crystal & functional & remark & result \\
\hline
β-(Al$_{0.625}$Ga$_{0.375}$)$_2$O$_3$/β-(Al$_{0.25}$Ga$_{0.75}$)$_2$O$_3$ heterostructure grown on β-Ga$_2$O$_3$(−201) & an ML model of a dielectric-dependent hybrid+SOC & this method failed a lab check & CBO (β-Al$_{0.5}$Ga$_{1.5}$O$_3$ relative to β-Al$_{1.25}$Ga$_{0.75}$O$_3$) -0.70 eV \\
BaSnO3/La0.5Y0.5Al0.25Sc0.75O3 on PrScO3(001) & an ML model of a dielectric-dependent hybrid+SOC & this method failed a lab check & CBO (La$_{0.5}$Y$_{0.5}$Al$_{0.25}$Sc$_{0.75}$O$_3$ relative to BaSnO$_3$) 3.42 eV \\